Surrogate-model predictions

formula	theory	remark	work of separation [J/m²]
RhSi(110) covered by TiRu(110)	estimated r²SCAN+rVV10	-	3.93
Ta4N5(100) covered by Ti2GaN(0001)	estimated r²SCAN+rVV10	-	4.2
Ga(010)/MgCO3(10−14)	estimated r²SCAN+rVV10	this method failed a lab check: a work of adhesion's change between two substrates	0.29
VB(111) covered by Be(0001)	estimated r²SCAN+rVV10	-	3.88
TmMg(110) covered by TiAl3(101)	estimated r²SCAN+rVV10	-	2.59
CsAu(110) covered by Ta3B2(100)	estimated r²SCAN+rVV10	this method failed a lab check: work of separation	1.46
La(001) on Mo-ended Mo2B(001) (CuAl2 structure)	estimated r²SCAN+rVV10	this method has passed no lab check, and failed one on pairs that react	2.9
MgF2(100) covered by triclinic HfZrO4(101) [baddeleyite (-101)]	estimated r²SCAN+rVV10	-	1.13
NiMnSb(110) covered by In(101)	estimated r²SCAN+rVV10	-	1.53
I4/mmm NbPd3(001) on Fm-3m CdF2(110)	estimated r²SCAN+rVV10	this method failed a lab check: work of separation	2.24
VIr3(110) covered by Hf5Te4(100)	estimated r²SCAN+rVV10	-	3.37
Cs(110) covered by HoHg(111)	estimated r²SCAN+rVV10	-	0.8